Estimates for ideal, clean interfaces

{"compound": "hcp Lu(0001) deposited on orthorhombic PdGe(011)", "method": "ML-r2SCAN+rVV10", "work of separation [J/m²]": 3.7}
{"compound": "scheelite CaWO4(001) deposited on vacancy-ordered double perovskite Cs2ZrCl6(100)", "method": "ML-r2SCAN+rVV10", "work of separation [J/m²]": 0.2}
{"compound": "Sr(001) in contact with YB-terminated YB2(11−21)", "method": "ML-r2SCAN+rVV10", "remark": "this method has passed no lab check, and failed one on pairs that react", "work of separation [J/m²]": 1.6}
{"compound": "bcc V(100) deposited on marcasite-type CuSe2(001)", "method": "ML-r2SCAN+rVV10", "work of separation [J/m²]": 4.2}
{"compound": "CuZn(110) on LaScO3(100) (orthorhombic perovskite structure)", "method": "ML-r2SCAN+rVV10", "remark": "this method failed a lab check: a work of adhesion's change between two substrates", "work of separation [J/m²]": 1.1}
{"compound": "hcp Os(10-11) deposited on tetragonal BiOBr(001)", "method": "ML-r2SCAN+rVV10", "remark": "this method failed a lab check: work of separation", "work of separation [J/m²]": 0.6}
{"compound": "hexagonal La(0001) deposited on marcasite-type NiSb2(101)", "method": "ML-r2SCAN+rVV10", "work of separation [J/m²]": 2.5}
{"compound": "Sr(001) in contact with Na2O(110)", "method": "ML-r2SCAN+rVV10", "remark": "this method failed a lab check: a work of adhesion's change between two substrates", "work of separation [J/m²]": 1}
{"compound": "zircon-type CaCrO4(101) deposited on rhombohedral RbDyO2(0001)", "method": "ML-r2SCAN+rVV10", "work of separation [J/m²]": 0.5}
{"compound": "Fm-3m ThGe(100) on Fm-3m BaTe(100)", "method": "ML-r2SCAN+rVV10", "remark": "this method failed a lab check: work of separation", "work of separation [J/m²]": 0.6}
{"compound": "1T'-MoTe2(001) deposited on hexagonal CaAgP(10-10)", "method": "ML-r2SCAN+rVV10", "remark": "this method failed a lab check: work of separation", "work of separation [J/m²]": 0.7}
{"compound": "Ba(110) on ZnO(10−10) (wurtzite structure)", "method": "ML-r2SCAN+rVV10", "remark": "this method failed a lab check: a work of adhesion's change between two substrates", "work of separation [J/m²]": 1.5}
{"compound": "hexagonal Mg(0001) deposited on tetragonal BaAl2Te4(100)", "method": "ML-r2SCAN+rVV10", "remark": "this method failed a lab check: work of separation", "work of separation [J/m²]": 0.3}
{"compound": "Immm Rb2PtS2(013) on Cmme Pb2OClF(010)", "method": "ML-r2SCAN+rVV10", "work of separation [J/m²]": 0.6}
{"compound": "rutile RuO2(110) deposited on cubic CuI(110)", "method": "ML-r2SCAN+rVV10", "remark": "this method failed a lab check: work of separation", "work of separation [J/m²]": 0.6}
{"compound": "Ru(0001) in contact with Mo2C(101)", "method": "ML-r2SCAN+rVV10", "remark": "this method has passed no lab check, and failed one on pairs that react", "work of separation [J/m²]": 4.6}